compound; symmetry; theory; maximum clamped-film piezoelectric constant e31,f [C m⁻²]
Ac3Gd5O12; I212121; ML-r²SCAN and HSE06; 0.0341
manganese scandium titanium oxide (MnSc₂TiO₆); R3; ML-r²SCAN+U and HSE06; 0.67
ordered CdBeS₀.₅Se₁.₅; P6₃mc; ML-r²SCAN+rVV10 and r²SCAN; 0.149
ordered LiIn₀.₅Ga₀.₅SnSe₄; P1; ML-r²SCAN+rVV10 and r²SCAN; 0.222